| compound | space group | functional | result |
|---|---|---|---|
| Be₂Ag₂As₃PO₁₃ | No. 148 | ML-DFT-r2SCAN | effective mass (holes) 10.1 m_e |
| Sc₂Cr₃O₁₂ | No. 42 | ML-r2SCAN+rVV10 | effective mass (holes) 9.2 m_e |
| K₃Ag₃MgBr₈ | No. 166 | ML-r2SCAN+rVV10 | effective mass (holes) 3.4 m_e |
| C₉H₂₁Bi | No. 7 | ML-r2SCAN+rVV10 | effective mass (holes) 3.4 m_e |
| S₂Sb(PO₄)₃ | No. 15 | ML-r2SCAN+U | effective mass (holes) 5.8 m_e |
| C₅H₃AgClNO₃S | No. 15 | ML-r2SCAN+rVV10 | effective mass (holes) 5.4 m_e |
| SbTeS₂ | No. 1 | ML-HSE06 with spin-orbit coupling where it matters, averaged at 300 K, over all directions | HSE06 mean hole effective mass mh* 0.64 m_e |
| HfB₁₂H₁₂ | No. 159 | ML-DFT-r2SCAN | effective mass (holes) 2.67 m_e |
| ZrNF | P4/nmm | ML-DFT-r2SCAN | effective mass (holes) 0.69 m_e |
| Cs₂La₂Tl₃In₇Sn₃Cl₃₀ | No. 6 | ML-r2SCAN+rVV10 | effective mass (holes) 2.46 m_e |
| Li₂TaSbO₆ | No. 148 | ML-DFT-r2SCAN | effective mass (holes) 2.75 m_e |
| RbTm(SeO4)2 | P-1 | ML-DFT-r2SCAN | effective mass (holes) 7.6 m_e |
| KBaSb | No. 1 | ML-r2SCAN+rVV10 | effective mass (holes) 1.67 m_e |
| Cu₂O₃As₃H₃I₂ | No. 36 | ML-DFT-r2SCAN | effective mass (holes) 2.07 m_e |
| Tl2AgMgBr5 | Pnn2 | ML-r2SCAN+rVV10 | effective mass (holes) 1.31 m_e |
| K₃B₅O₉ | No. 19 | ML-DFT-r2SCAN | effective mass (holes) 23.6 m_e |
| CsFeAcMo₂O₈(OH) | No. 14 | ML-r2SCAN+U | effective mass (holes) 16.9 m_e |
| Pb₂(TaF₆)(HF₂)F₂ | No. 2 | ML-r2SCAN+rVV10 | effective mass (holes) 4.6 m_e |
| SrCa₂Sb₂ | No. 164 | ML-r2SCAN+rVV10 | effective mass (holes) 0.75 m_e |
| ScIn₇Mo₄O₂₄ | No. 165 | ML-DFT-r2SCAN | effective mass (holes) 3.6 m_e |
| Ag₂GeF₆ | No. 14 | ML-DFT-r2SCAN | effective mass (holes) 16.1 m_e |
| K4SrPu3O12 | Im-3m | ML-DFT-r2SCAN | effective mass (holes) 2.06 m_e |
| (TaH₄)₂VO₃·H₂O | No. 14 | ML-r2SCAN+rVV10 | effective mass (holes) 12.7 m_e |
| K₉Pa₂PI₆Cl₁₄ | No. 11 | ML-r2SCAN+rVV10 | effective mass (holes) 12.1 m_e |